Machine-learning estimates for known or invented materials (not first-principles results):

crystal, symmetry, functional, remark, result
amorphous Nb63N37 oxynitride with 31% N, -, ML-r2SCAN+rVV10, a learned potential made the glass, Young's modulus 88 GPa
C21 Ca7 Ce7 N15, #159, ML-HSE06, -, estimated band gap Eg 0.61 eV